Np2HfRh3 (R-3m), (10-11) surface / an ML model of the study of adsorption in HSE06 (starting from r²SCAN's structures) / adsorption energy of H by HSE06: -0.68 eV
Ca4C2F (R-3m), (0001) surface / an ML model of the study of adsorption in HSE06+D4 (starting from r²SCAN's structures) / adsorption energy of S by HSE06+D4: -2.43 eV
PdCuSi (Pnma), (112) surface / ML-DFT (r2SCAN) / adsorption energy of N by r2SCAN: 0.00 eV
PdRhO2(10-10) surface (P-3m1) / ML-DFT (r2SCAN) / adsorption energy of H by r2SCAN: -0.76 eV
TiVSe2(110) surface (P4/mmm) / an ML model of the study of adsorption in HSE06+D4 (starting from r²SCAN's structures) / adsorption energy of H by HSE06+D4: 0.30 eV
ZrNCl(001) surface (P4/nmm) / ML-RPBE / adsorption energy of H by RPBE: 1.90 eV
Ag5Cd8 (I-43m), (310) surface / ML-RPBE / adsorption energy of H by RPBE: 0.33 eV
Ca2TaSbO7(111) surface (P-1) / an ML model of the study of adsorption in HSE06+D4 (starting from r²SCAN's structures) / adsorption energy of S by HSE06+D4: -0.02 eV